Properties predicted by machine learning:

Calculations on Cu3 H7 Ir14 K7 O34 V1 in P1 with ML-DFT (r2SCAN) yield an optical dielectric constant calculated with r2SCAN of 6.51.
With ML-DFT (r2SCAN), we obtain for Y4N2S3 in C2/m an electronic contribution to the dielectric constant of 5.78.
Calculations on La13 N2 Na11 S20 Se3 in Pm with ML-DFT (r2SCAN) yield an optical dielectric constant calculated with r2SCAN of 5.20.
With ML-r2SCANh, we obtain for I3 Li3 Zn2 in Cmcm an electronic contribution to the dielectric constant of 4.41.
With ML-PBEsol+U, we obtain for Al1 Ca2 Co1 O5 in P1 an electronic contribution to the dielectric constant of 5.76.
Calculations on Gd1 P1 S2 Se2 in P-1 with ML-DFT (r2SCAN) yield an optical dielectric constant calculated with r2SCAN of 5.64.
Calculations on B2 Cu1 H12 O12 Sr2 in P-1 with ML-hybrid DFT (HSE06) yield an electronic contribution to the dielectric constant of 2.54.
Calculations on Ac1 Li1 Mo6 P2 Se6 in P1 with ML-DFT (r2SCAN) yield an optical dielectric constant calculated with r2SCAN of 14.3.
Calculations on Bi1 O3 Pd1 in C2/c with ML-DFT (r2SCAN) yield an electronic contribution to the dielectric constant of 13.2.
With ML-HSE06, on the structure from r2SCAN, we obtain for CsZn2(BO3)F2 in R3m an ε∞ (HSE06) of 2.37.
With ML-r2SCAN+U and HSE06, we obtain for Cu2MnAsO6 in P1 an electronic contribution to the dielectric constant of 5.75.
Calculations on Ti2V(PO4)3 in R-3c with ML-r2SCAN+U yield an electronic contribution to the dielectric constant of 4.68.
Calculations on ThZr2O6 in C2/c with ML-hybrid DFT (HSE06) yield an electronic contribution to the dielectric constant of 4.28.
With ML-DFT (r2SCAN), we obtain for Cu2MgHfO4 in C2/m an optical dielectric constant calculated with r2SCAN of 4.85.
With ML-r2SCAN and r2SCAN+rVV10, we obtain for Mg4TeSe3 in R3m an electronic contribution to the dielectric constant of 4.47.
With ML-DFT (r2SCAN), we obtain for Al2 La1 O6 Y1 in Imm2 an electronic contribution to the dielectric constant of 4.13.
Calculations on Fe6 Ge1 O8 in R-3 with ML-hybrid DFT (HSE06) yield an electronic contribution to the dielectric constant of 4.71.
Calculations on Ba1 Mg9 O40 W10 in I-4 with ML-DFT (r2SCAN) yield an optical dielectric constant calculated with r2SCAN of 3.67.
Calculations on B1 K3 Se3 in P2_1/c with ML-hybrid DFT (HSE06) yield an electronic contribution to the dielectric constant of 3.53.
With ML-hybrid DFT (HSE06), we obtain for Li2MgSiO4 in Pmn21 an electronic contribution to the dielectric constant of 2.54.
Calculations on Hg2 In2 Te5 in P-1 with ML-DFT (r2SCAN) yield an optical dielectric constant calculated with r2SCAN of 10.6.
With ML-hybrid DFT (HSE06), we obtain for scandium bromide (ScBr3) in R-3c an electronic contribution to the dielectric constant of 4.00.
With ML-hybrid DFT (HSE06), we obtain for TlSnGeS3 in P41 an electronic contribution to the dielectric constant of 8.4.
Calculations on Ca9 F14 O2 in P-3 with ML-hybrid DFT (HSE06) yield an electronic contribution to the dielectric constant of 2.22.
With ML-DFT (r2SCAN), we obtain for Ca1 H1 O2 Sc1 in C2/m an optical dielectric constant calculated with r2SCAN of 3.89.
Calculations on La1 Mo2 O10 Sb1 in P-1 with ML-DFT (r2SCAN) yield an electronic contribution to the dielectric constant of 3.94.
Calculations on BaGaVO5 in P-1 with ML-DFT (r2SCAN) yield an electronic contribution to the dielectric constant of 3.62.
With ML-hybrid DFT (HSE06), we obtain for Al2 Ge2 O8 Sr1 in C2/c an electronic contribution to the dielectric constant of 2.54.
With ML-hybrid DFT (HSE06), we obtain for Fr2 Ni2 O12 S3 in P2_13 an electronic contribution to the dielectric constant of 2.70.
Calculations on ordered Ba0.5Sr1.5Si in Pmc2_1 with ML-DFT (r2SCAN) yield an electronic contribution to the dielectric constant of 13.4.
With ML-DFT (r2SCAN), we obtain for O52 Sn3 Ti1 Zr22 in Pm an electronic contribution to the dielectric constant of 4.89.
With ML-hybrid DFT (HSE06), we obtain for B7 Cl1 Nb3 O13 in F-43c an electronic contribution to the dielectric constant of 3.94.